Machine-learning estimates, not calculations

estimated r2SCAN+rVV10 run on zinc metasilicate (100)/cadmium bromide (0001) interface finished: separation work = 0.31 J m⁻²
estimated r2SCAN+rVV10 run on Pnma Co2Si(001) on I41md TaP(103) finished: separation work = 3.24 J m⁻²